Estimated by a model fitted to DFT

Pnma NiGe(101)/R3̄m RbDyO₂(101̄4) stack
functional: surrogate r²SCAN+rVV10
remark: this method failed a lab check: work of separation
work of separation: 1.41 J/m²

P6₃/mmc Os(0001)/Pnma Ru₂Si(100) stack
functional: surrogate r²SCAN+rVV10
work of separation: 5.29 J/m²

Pm3̄n Nb₃Au(111)/R3m MoS₂(0001) stack
functional: surrogate r²SCAN+rVV10
remark: this method failed a lab check: work of separation
work of separation: 1.48 J/m²

I4̄ Ni₃P(110)/Pm3̄m TmAu(110) stack
functional: surrogate r²SCAN+rVV10
work of separation: 2.85 J/m²

Cmcm ZrSi₂(001)/I4/mmm SrO₂(001) stack
functional: surrogate r²SCAN+rVV10
remark: this method failed a lab check: work of separation
work of separation: 3.55 J/m²

Fm3̄m TbAs(100)/P6₃/mmc Zr₃Al₃C₅(0001) stack
functional: surrogate r²SCAN+rVV10
work of separation: 1.56 J/m²

Cmcm LaRh(111)/Pnnm PtGe₂(010) stack
functional: surrogate r²SCAN+rVV10
work of separation: 2.54 J/m²

I4₁md NbP(001)/P6₃/mmc WSe₂(0001) stack
functional: surrogate r²SCAN+rVV10
remark: this method failed a lab check: work of separation
work of separation: 1.5 J/m²

C2/m NbSb2(20-1) on P4/mmm NbIr(100)
functional: surrogate r²SCAN+rVV10
work of separation: 2.98 J/m²

CoAl(110) on TaN(10−11) (ε-TaN structure)
functional: surrogate r²SCAN+rVV10
remark: this method has passed no lab check, and failed one on pairs that react
work of separation: 3.18 J/m²

Fm3̄m Au(111)/P6/mmm YCu₅(101̄0) stack
functional: surrogate r²SCAN+rVV10
work of separation: 3.13 J/m²

Pm3̄n V₃Sn(100)/Pm3̄m ScAl₃(110) stack
functional: surrogate r²SCAN+rVV10
work of separation: 3.03 J/m²

Pnma NiSi(001)/Pm3̄m HoMg(110) stack
functional: surrogate r²SCAN+rVV10
work of separation: 3.16 J/m²

P4/mmm PdHg(101)/Fm3̄m TiN(100) stack
functional: surrogate r²SCAN+rVV10
work of separation: 1.5 J/m²

Fm3̄m Rb₂PtCl₆(110)/Pm3̄m SrTiO₃(100) stack
functional: surrogate r²SCAN+rVV10
work of separation: 0.29 J/m²

P63/mmc V2AlC(10-10) on P63/mmc V2GaC(10-10)
functional: surrogate r²SCAN+rVV10
work of separation: 5.01 J/m²

Pm3̄m HfIr₃(110)/Pnma Rb₂ZnCl₄(001) stack
functional: surrogate r²SCAN+rVV10
remark: this method failed a lab check: work of separation
work of separation: 0.8 J/m²

R3̄m PtCoO₂(0001)/Im3̄m Li(100) stack
functional: surrogate r²SCAN+rVV10
work of separation: 5.2 J/m²

Pm-3m TiIr3(100) on Pm-3m LaPd3(100)
functional: surrogate r²SCAN+rVV10
work of separation: 4.51 J/m²

Fm3̄m MgSe(100)/Fm3̄m GeTe(100) stack
functional: surrogate r²SCAN+rVV10
work of separation: 0.28 J/m²

I4̄2d MgGeP₂(100)/Cm ScAl₃N₄(010) [wurtzite (11-20)] stack
functional: surrogate r²SCAN+rVV10
work of separation: 1.56 J/m²

P6₃/mmc Ho(0001)/Fm3̄m SrSe(100) stack
functional: surrogate r²SCAN+rVV10
remark: this method failed a lab check: work of separation
work of separation: 0.92 J/m²

Fm3̄m K₂Pt(111)/P4₂/mnm GeO₂(101) stack
functional: surrogate r²SCAN+rVV10
work of separation: 0.81 J/m²

P4₂/mnm IrO₂(101)/Cmc2₁ Mg₂PN₃(100) stack
functional: surrogate r²SCAN+rVV10
remark: this method failed a lab check: work of separation
work of separation: 3.01 J/m²

Fm3̄m LaS(100)/I4̄2m Ag₂BaGeS₄(110) stack
functional: surrogate r²SCAN+rVV10
remark: this method failed a lab check: work of separation
work of separation: 1 J/m²

Pm3̄m RbCaF₃(100)/F4̄3m ScPdSb(110) stack
functional: surrogate r²SCAN+rVV10
work of separation: 0.9 J/m²

P4/mmm CuAu(110)/R3̄m Ba₂NF(101̄4) stack
functional: surrogate r²SCAN+rVV10
remark: this method failed a lab check: work of separation
work of separation: 1.36 J/m²

R3m MoS₂(0001)/P2₁/m PbTi₃O₇(001) stack
functional: surrogate r²SCAN+rVV10
work of separation: 0.33 J/m²

P2₁/c Pd₇Se₂(001)/R3̄m Bi(0001) stack
functional: surrogate r²SCAN+rVV10
work of separation: 1.28 J/m²

Fm-3m Pb(111) on Pnma TiSi(110)
functional: surrogate r²SCAN+rVV10
work of separation: 1.45 J/m²

P3̄m1 CaMg₂N₂(0001)/Cmcm CsCuO(010) stack
functional: surrogate r²SCAN+rVV10
work of separation: 0.54 J/m²

P6/mmm ScB₂(112̄0)/Pm3̄m YAg(111) stack
functional: surrogate r²SCAN+rVV10
work of separation: 2.88 J/m²